Please note that all values here are machine-learned estimates of the indicated method's results, not actual calculations or measurements. Some random noise has been added.

Property: interstitial binding energy (relative to the existing neutral cluster and a distant neutral interstitial, positive if bound); system: the Li interstitial attached to the vacancy-centred Se2V cluster in diamond cubic silicon (Fd3̄m); surrogate hybrid DFT (HSE06) value: 1.5 eV.
Surrogate hybrid DFT (HSE06) | the Be_Si–Re_Si center in Si | binding energy of the complex (neutral defects, positive = bound) | 0.46 eV
The table lists the surrogate DFT (r2SCAN) separation energy per unit area (after relaxation, impurity kept on the side that minimizes the energy) for the Ni (111)/ZrSiO4 (101) stack with C at 0.45 monolayer coverage between the layers (remark: not checked against measurements) as 1.2 J m⁻².
System: the N_i defect bound to the Sb4V complex in diamond-cubic Ge (Fd-3m, no. 227) (remark: all defects neutral); functional: surrogate hybrid DFT (HSE06); stepwise interstitial binding energy: about 0.9 eV.
Result for the Ni(i)–Bi(O) complex in wurtzite BeO, surrogate hybrid DFT (HSE06) level, association energy (neutral defects, positive if bound): about 5.4 eV.
As for an interface between ScGa3 and Si (110) containing Sn on a host lattice site (remark: an idealized interface), the segregation energy (dopant energy at the best interface site minus that inside the semiconductor) with surrogate DFT (r2SCAN) comes out at -0.4 eV.
Q: What is the surrogate DFT (r2SCAN) relaxed work of separation (cost per unit area of detaching the film, with the impurity on the more favourable face) for zinc blende-type SiC (110) covered first with 1.1e15 O atoms per square centimetre and then with Cd (0001) (remark: not checked against measurements)? A: about 1.19 J m⁻².
With the surrogate r2SCAN+rVV10 functional, the relaxed separation energy per unit area for the Cu (111)/N-terminated tungsten carbide-type TaN (10-12) stack with Ti impurities at 1.9e14 cm⁻² between the layers (remark: this method has passed no lab check, and failed one on pairs that react) works out to about 2.18 J m⁻².
In this work, the capture energy (drop in energy on adding one neutral interstitial to the neutral cluster) for the defect in diamond-cubic Ge (Fd-3m) made by adding the Na_i defect to a cluster of four Bi substituted next to a vacancy at the surrogate hybrid DFT (HSE06) level is about 1.0 eV.
In this work, the binding energy (positive if they attract) (between neutral defects) for interstitial F next to interstitial Zn in diamond cubic Si (Fd-3m) at the surrogate hybrid DFT (HSE06) level is 0.78 eV.
In surrogate DFT (r2SCAN), the segregation energy (minimum dopant energy over interface sites minus its energy within the semiconductor) associated with the Sb-on-Si substitution at the buried interface of Sr5Ge3-covered SiGe (100) (remark: an idealized interface) is -0.44 eV.
Note on a bromine–hydrogen defect pair (Br_N–H_N) in h-BN (P63/mmc): pairing energy (neutral defects, energy released on pairing) with surrogate hybrid DFT (HSE06) is about 5.78 eV.
